Estimates, from a fitted model

Table. ML-estimated bulk modulus B [GPa].
LiCd$_3$(VO$_3$)$_2$ 136
Cu$_3$BN$_3$ 93
RuTaAlC 226
BaNaZn2F7 60
Ni$_2$GeS$_4$ 88
Ca$_6$Mg$_3$Be$_3$As$_6$P$_2$ 55
RbB$_{5.4432}$Si$_{0.2268}$ 121
ScMo2 (Fd-3m) 175
Mg$_3$Ge$_2$ 54
CCl2 8.4
HgAu2Br4N4 13.6
trirubidium phosphide 14.4
Tm$_2$Zr$_2$O$_7$ 169
Yb$_3$TlC 63
V5Ge 177
Au$_{0.59}$Pd$_{0.41}$Te$_2$ 49.7